Calculated results with some random noise added

monoclinic hafnium(IV) oxide, F_{O}-V_{O}; approximate HSE06; (0/-1) level relative to the valence band maximum: 4.87 eV